ML-r²SCAN+rVV10 predicts that Pb<sub>2</sub>GeBr<sub>6</sub> (P-31m) (at T = 300 K) has a k<sub>L</sub> (no isotope scattering) of 0.6 W/m-K.
ML-r2SCAN gives Mg<sub>3</sub>(GaO<sub>3</sub>)F<sub>3</sub> (P6<sub>3</sub>/m) (at T = 300 K) a k<sub>L</sub> (no isotope scattering) of 14 W/m-K.
ML-r²SCAN+rVV10 gives La<sub>6</sub>CoBr<sub>10</sub> (P1) (at T = 300 K) a k<sub>L</sub> (no isotope scattering) of 0.7 W/m-K.
ML-r²SCAN+rVV10 gives ordered Cs<sub>1.5</sub>Rb<sub>1.5</sub>Bi (P3m1) an isotopically pure average lattice thermal conductivity at 300 K (r2SCAN, BTE) of 0.3 W/m-K.
ML-r²SCAN+rVV10 gives Lu2ZnSe4 (Fd-3m) an isotopically pure average lattice thermal conductivity at 300 K (r2SCAN, BTE) of 5 W/m-K.
ML-r²SCAN+rVV10 gives BiLaTe<sub>3</sub> (P2/m) (temperature: 300) an isotopically pure average lattice thermal conductivity at 300 K (r2SCAN, BTE) of 1.4 W/m-K.
ML-r2SCAN predicts that Na2Cd2Si2O7 (Ama2) has an isotopically pure average lattice thermal conductivity at 300 K (r2SCAN, BTE) of 1.9 W/m-K.
ML-r2SCAN gives BaSr3Mg20Sb16 (C2) an isotopically pure average lattice thermal conductivity at 300 K (r2SCAN, BTE) of 0.9 W/m-K.
ML-r2SCAN gives Ba<sub>2</sub>YCu<sub>5</sub>Se<sub>6</sub> (C2/m) (at T = 300 K) a k<sub>L</sub> (no isotope scattering) of 0.9 W/m-K.
ML-r²SCAN+U predicts that FeOF (iron oxyfluoride) (P4<sub>2</sub>/m) (at T = 300 K) has a k<sub>L</sub> (no isotope scattering) of 8 W/m-K.
ML-r2SCAN gives Li<sub>2</sub>GeSe<sub>2</sub> (P2<sub>1</sub>/m) an isotopically pure average lattice thermal conductivity at 300 K (r2SCAN, BTE) of 1.9 W/m-K.
ML-r²SCAN+rVV10 gives Ga2O(PO4) (P-1) an isotopically pure average lattice thermal conductivity at 300 K (r2SCAN, BTE) of 3 W/m-K.
ML-r2SCAN predicts that Mg<sub>3</sub>BN<sub>3</sub> (magnesium boron nitride) (P4/mmm) (at T = 300 K) has a k<sub>L</sub> (no isotope scattering) of 16 W/m-K.
ML-r²SCAN+rVV10 predicts that Gd<sub>2</sub>HgS<sub>4</sub> (I-42d) (at T = 300 K) has a k<sub>L</sub> (no isotope scattering) of 1.0 W/m-K.
ML-r2SCAN predicts that MgBa<sub>3</sub>O<sub>6</sub> (Cmmm) (temperature: 300) has an isotopically pure average lattice thermal conductivity at 300 K (r2SCAN, BTE) of 1.9 W/m-K.
ML-r2SCAN gives LiAgO (P42<sub>1</sub>2) (at T = 300 K) a k<sub>L</sub> (no isotope scattering) of 4 W/m-K.
ML-r²SCAN+rVV10 predicts that InSbSe (Imm2) (at T = 300 K) has a k<sub>L</sub> (no isotope scattering) of 4 W/m-K.
ML-r²SCAN+rVV10 gives Cd2AsI (Pbam) an isotopically pure average lattice thermal conductivity at 300 K (r2SCAN, BTE) of 0.6 W/m-K.
ML-r²SCAN+U gives CaBTi(PO<sub>4</sub>)<sub>3</sub> (R3c) (at T = 300 K) a k<sub>L</sub> (no isotope scattering) of 1.8 W/m-K.
ML-r2SCAN gives YHO (yttrium hydride oxide) (P4/nmm) (at T = 300 K) a k<sub>L</sub> (no isotope scattering) of 16 W/m-K.
ML-r²SCAN+rVV10 gives Cs<sub>2</sub>ZnSnTe<sub>4</sub> (C2/c) (temperature: 300) an isotopically pure average lattice thermal conductivity at 300 K (r2SCAN, BTE) of 0.28 W/m-K.
ML-r²SCAN+rVV10 predicts that TlAg47S24 (Pm) (at 300 K) has a k<sub>L</sub> (no isotope scattering) of 0.32 W/m-K.
ML-r²SCAN+rVV10 gives MnS<sub>2</sub> (manganese disulfide) (P-1) (at T = 300 K) a k<sub>L</sub> (no isotope scattering) of 17 W/m-K.
ML-r²SCAN+U gives ZrCr<sub>2</sub>O<sub>6</sub> (R3c) (at T = 300 K) a k<sub>L</sub> (no isotope scattering) of 6 W/m-K.
ML-r2SCAN predicts that CuZn2LaS4 (I-42m) has an isotopically pure average lattice thermal conductivity at 300 K (r2SCAN, BTE) of 2.6 W/m-K.
ML-r²SCAN+U gives TaAg<sub>8</sub>Ge<sub>8</sub>As<sub>7</sub>O<sub>48</sub> (P-1) (at T = 300 K) a k<sub>L</sub> (no isotope scattering) of 6 W/m-K.
ML-r2SCAN predicts that HfTi<sub>2</sub>N<sub>4</sub> (R-3m) (at T = 300 K) has a k<sub>L</sub> (no isotope scattering) of 5 W/m-K.
ML-r2SCAN predicts that AuAl5O8 (F-43m) (at 300 K) has a k<sub>L</sub> (no isotope scattering) of 4 W/m-K.
ML-r²SCAN+rVV10 predicts that BeGaSbSe (R3m) (at T = 300 K) has a k<sub>L</sub> (no isotope scattering) of 27 W/m-K.
ML-r2SCAN predicts that Rb<sub>2</sub>K<sub>4</sub>CdP<sub>2</sub>Te (P4/mmm) (temperature: 300) has an isotopically pure average lattice thermal conductivity at 300 K (r2SCAN, BTE) of 0.7 W/m-K.
ML-r²SCAN+rVV10 predicts that Zn<sub>6</sub>Si<sub>3</sub>MoSe<sub>14</sub> (Pnma) has an isotopically pure average lattice thermal conductivity at 300 K (r2SCAN, BTE) of 2.6 W/m-K.
ML-r2SCAN predicts that Ca<sub>7</sub>Np<sub>7</sub>Al<sub>7</sub>CdO<sub>43</sub> (P-31c) has an isotopically pure average lattice thermal conductivity at 300 K (r2SCAN, BTE) of 3.2 W/m-K.